Output of a DFT surrogate for materials that may not exist (not first-principles results)

When the interface between CrSi and Si(100), with interfacial B is calculated with ML-r2SCAN, the interface energy is 1.6 J/m².

When the β-Al<sub>1.25</sub>In<sub>0.5</sub>Ga<sub>0.25</sub>O<sub>3</sub>/β-Al<sub>0.5</sub>In<sub>0.25</sub>Ga<sub>1.25</sub>O<sub>3</sub> interface grown on β-AlGaO<sub>3</sub>(−201) is calculated with an ML model of a dielectric-dependent hybrid with spin–orbit coupling (remark: this method failed a lab check), the electron barrier from the first layer into the second is -0.3 eV.